Y5CN6 (C2/m), neutral N vacancy, N-rich | ML-r2SCAN | formation energy 0.48 eV
V3O7(OH) (P21/m), neutral O vacancy, O-rich | ML-r2SCAN | formation energy 1.52 eV
CaYPdCu (Amm2), neutral Pd vacancy, Pd-rich | ML-r2SCAN | formation energy 2.00 eV
LiMg₂AlS₄ (I4̄), neutral Al vacancy, Al-rich | ML-r²SCAN+rVV10 | formation energy 7.00 eV
SiPd₃Pt₄ (Imma), neutral Pt vacancy, Pt-rich | ML-r2SCAN | formation energy 0.92 eV
SrGa₂Se₄ (Fmm2), neutral Se vacancy, Se-rich | ML-r²SCAN+rVV10 | formation energy 2.69 eV
MnCoAs4O12 (C2), neutral Co vacancy, Co-rich | ML-r²SCAN+U | formation energy 4.98 eV
TaGe5Si (P4/mmm), neutral Ge vacancy, Ge-rich | ML-r2SCAN | formation energy -0.02 eV
Sr₃NbGe₂AsO₁₂ (I4/mmm), neutral Sr vacancy, Sr-rich | ML-r2SCAN | formation energy 9.99 eV
AgTe2 (Pa-3), neutral Ag vacancy, Ag-rich | ML-r²SCAN+rVV10 | formation energy 0.60 eV
Cu₂HgSiS₄ (Pmn2₁), neutral Cu vacancy, Cu-rich | ML-r2SCAN | formation energy 0.41 eV
ordered In₀.₅Al₀.₅P (R32), neutral In vacancy, In-rich | ML-r2SCAN | formation energy 4.21 eV
Ta₂MoSe₃S₆ (Imma), neutral S vacancy, S-rich | ML-r²SCAN+rVV10 | formation energy 1.45 eV
YGeAsO₆ (P3̄1c), neutral O vacancy, O-rich | ML-r2SCAN | formation energy 4.25 eV
ordered Mg₀.₇₅Zn₀.₂₅Mo₃ (Pm3̄n), neutral Zn vacancy, Zn-rich | ML-r2SCAN | formation energy 2.83 eV
Zr₂Ag₃In₂ (Cmcm), neutral Zr vacancy, Zr-rich | ML-r2SCAN | formation energy 1.72 eV
K4Na2Sn6S15 (C2/c), neutral S vacancy, S-rich | ML-r²SCAN+rVV10 | formation energy 1.31 eV
Ir2PdAl2Si2 (Cmmm), neutral Al vacancy, Al-rich | ML-r2SCAN | formation energy 1.59 eV
SrSn₂MnS₅ (I4/mcm), neutral Sr vacancy, Sr-rich | ML-r2SCAN | formation energy 5.93 eV
Y₁₁TcF₃₆ (P1), neutral F vacancy, F-rich | ML-r2SCAN | formation energy 4.82 eV
TeS₂ (C2), neutral S vacancy, S-rich | ML-r2SCAN | formation energy 0.66 eV
Sr₄Ni₃O₁₀ (P2₁/c), neutral O vacancy, O-rich | ML-r2SCAN | formation energy 0.69 eV
MgSeO3 (Pnma), neutral O vacancy, O-rich | ML-r2SCAN | formation energy 3.27 eV
NiIrGa₃ (P3m1), neutral Ga vacancy, Ga-rich | ML-r2SCAN | formation energy 1.41 eV
BiFeO₃ (Pnma), neutral Fe vacancy, Fe-rich | ML-r2SCAN | formation energy 5.61 eV
Nb₅Ni₄Si₄ (I4/m), neutral Nb vacancy, Nb-rich | ML-r2SCAN | formation energy 3.57 eV
Rb₈As₂Se (P4̄2₁c), neutral Se vacancy, Se-rich | ML-r²SCAN+rVV10 | formation energy 4.07 eV
LaRh2Zn3 (P6/mmm), neutral La vacancy, La-rich | ML-r2SCAN | formation energy 3.61 eV
VTcO3 (R32), neutral O vacancy, O-rich | ML-r²SCAN+U | formation energy 4.83 eV
ZrTaC₂ (Pnma), neutral C vacancy, C-rich | ML-r2SCAN | formation energy 0.84 eV
V2Ag (P63/mmc), neutral V vacancy, V-rich | ML-r2SCAN | formation energy 1.69 eV
Zr₆Ru₇Ga₁₆ (Fm3̄m), neutral Ru vacancy, Ru-rich | ML-r2SCAN | formation energy 0.77 eV